Estimated by a model fitted to DFT

{"compound": "SrRuO3(010) [Pnma]/IrP3(100) [Im-3] stack", "method": "surrogate r2SCAN+rVV10", "remark": "this method failed a lab check: work of separation", "work of separation W_sep [J/m2]": 2.44}
{"compound": "Pa-3 MgTe2(100) on P21/c LaVO4(001)", "method": "surrogate r2SCAN+rVV10", "work of separation W_sep [J/m2]": 0.65}
{"compound": "Ta2C(0001) [P-3m1]/SrHg(100) [Pm-3m] stack", "method": "surrogate r2SCAN+rVV10", "work of separation W_sep [J/m2]": 2.59}
{"compound": "C2/m Ca3V2O8(100) on P-3m1 Tm2O2S(01-11)", "method": "surrogate r2SCAN+rVV10", "work of separation W_sep [J/m2]": 0.95}
{"compound": "GaO2H(100) [Pnma]/Ga2O3(100) [C2/m] stack", "method": "surrogate r2SCAN+rVV10", "work of separation W_sep [J/m2]": 0.64}
{"compound": "LaSn3(111) [Pm-3m]/SrMg(111) [Pm-3m] stack", "method": "surrogate r2SCAN+rVV10", "work of separation W_sep [J/m2]": 1.43}
{"compound": "FePt(100) [P4/mmm]/TiAl(110) [P4/mmm] stack", "method": "surrogate r2SCAN+rVV10", "work of separation W_sep [J/m2]": 4.71}
{"compound": "NbSb2(001) [C2/m]/NiSi(111) [Pnma] stack", "method": "surrogate r2SCAN+rVV10", "work of separation W_sep [J/m2]": 3.08}
{"compound": "Ga2O3(100) [C2/m]/SrH2(001) [Pnma] stack", "method": "surrogate r2SCAN+rVV10", "work of separation W_sep [J/m2]": 0.94}
{"compound": "Ta5B6(010) [Cmmm]/K3Bi(0001) [P6_3/mmc] stack", "method": "surrogate r2SCAN+rVV10", "remark": "this method failed a lab check: work of separation", "work of separation W_sep [J/m2]": 0.91}
{"compound": "Pt2Si(101) [I4/mmm]/Ge(100) [Fd-3m] stack", "method": "surrogate r2SCAN+rVV10", "remark": "this method failed a lab check: work of separation", "work of separation W_sep [J/m2]": 2.41}
{"compound": "P63/mmc AuSn(0001) on Pnnm RuSb2(010)", "method": "surrogate r2SCAN+rVV10", "remark": "this method failed a lab check: work of separation", "work of separation W_sep [J/m2]": 1.43}